Crystal, Space group, System, Functional, Ionization potential [eV]
NaBr, P6₃mc, (101̄0) slab, ML-r²SCAN, 6.8
Sr2ZrSiO6, Fm-3m, (311) surface, ML-r²SCAN, 5.2
CsGeBi, P6̄m2, (112̄1) slab, ML-RPBE, 3.1
AgHf₇O₁₆, P1, (001) slab, ML-r²SCAN, 6.8
CuScSe₂, P3m1, (112̄0) slab, ML-r2SCAN+rVV10, 5.1
Ge3As4, P-43m, (100) surface, ML-r²SCAN, 5.1
As₂Se₂S, R3̄m, (0001) slab, ML-r2SCAN+rVV10, 5.4
SnP₈S₂₁, P2, (111̄) slab, ML-r2SCAN+D4, 6.2
GaSiSe, R3̄m, (213̄1) slab, ML-r2SCAN+rVV10, 5.5
Cs₂MgI₄, R3̄, (112̄0) slab, ML-r²SCAN, 5.8
CsSeS, C2/c, (001) slab, ML-r2SCAN+rVV10, 4.0
Li6Sn8BiI24, C2/c, (100) surface, ML-r²SCAN, 5.7
BaCuPdF₆, P6₂22, (101̄1) slab, ML-r²SCAN, 5.8
NaCoTaO4, P21/c, (011) surface, ML-r2SCAN+U, 4.6
CsZnP₃O₉, R3, (101̄1) slab, ML-r²SCAN, 6.6
Cs3AuO, P63/mmc, (10-10) surface, ML-r2SCAN+rVV10, 3.1
AgIn₃P₂Se₂, P4̄m2, (001) slab, ML-r2SCAN+rVV10, 5.8
CuCrS₂, R3m, (112̄0) slab, ML-r²SCAN, 5.4
La₂Mo₃O₁₂, C2/c, (010) slab, ML-r2SCAN+U, 7.8
AgTeS₂O₈, C2/m, (001) slab, ML-r2SCAN+rVV10, 5.9
KLaW₂O₈, C2/m, (401̄) slab, ML-r2SCAN+rVV10, 6.9
SnGe₃Te₄, R3m, (112̄0) slab, ML-r2SCAN+rVV10, 4.6
La2Se3, R-3c, (01-12) surface, ML-r²SCAN, 5.2
C₇H₉N₂NaO₆, P1̄, (001) slab, ML-r²SCAN, 5.7